These calculated values have been blurred a little, so none is exact

Calculations on C_B–v_N in h-BN (space group P63/mmc) with approximate DFT-HSE06 (remark: C_B–v_N can rearrange into a lower defect) yield a pair binding energy (isolated defects minus complex) for C_B^{0} + v_N^{0} ⇌ (C_B-v_N)^{0} of 2.15 eV.
Calculations on Si_Al–v_Al in alpha-Al2O3 (space group R-3c) with approximate DFT-HSE06 (remark: Si_Al–v_Al(-4) may not be converged; Si_Al–v_Al can rearrange into a lower defect; v_Al can rearrange into a lower defect) yield a pair binding energy (isolated defects minus complex) for Si_Al^{1-} + v_Al^{3-} ⇌ (Si_Al-v_Al)^{4-} of -0.1 eV.
With approximate DFT-HSE06, we obtain for Ga on Zr's site next to Ta on Zr's site in monoclinic ZrO2 (space group P21/c) (remark: the host may rearrange around Ga_Zr–Ta_Zr(+2); the host may rearrange around Ga_Zr(+2)) a pair binding energy (isolated defects minus complex) for Fermi level at the host's own trapped hole's level of -0.21 eV.
Calculations on Al_Si–P_Si in sinoite (Si2N2O) with approximate DFT-HSE06 yield a pair binding energy (isolated defects minus complex) for Al_Si^{1-} + P_Si^{1+} ⇌ (Al_Si-P_Si)^{0} of 1.26 eV.
Calculations on Sn_Si–v_Si in α-quartz SiO2 (space group P3221) with approximate DFT-HSE06 (remark: Sn_Si–v_Si(0) may not be converged; Sn_Si–v_Si can rearrange into a lower defect) yield a pair binding energy (isolated defects minus complex) for neutral pair from neutral constituents of 1.74 eV.
Calculations on N_C–Si_C in diamond (C) with approximate DFT-HSE06 yield a pair binding energy (isolated defects minus complex) for N_C^{1-} + Si_C^{0} ⇌ (N_C-Si_C)^{1-} of 1.76 eV.
Calculations on N_O–Y_Hf in ferroelectric orthorhombic HfO2 with approximate DFT-HSE06 yield a pair binding energy (isolated defects minus complex) for N_O^{1+} + Y_Hf^{1-} ⇌ (N_O-Y_Hf)^{0} of 0.21 eV.
With approximate DFT-HSE06, we obtain for Al_Zn–Cu_Zn in zinc oxide (ZnO) a pair binding energy (isolated defects minus complex) for Al_Zn^{1+} + Cu_Zn^{0} + e⁻ ⇌ (Al_Zn-Cu_Zn)^{0} of 0.19 eV.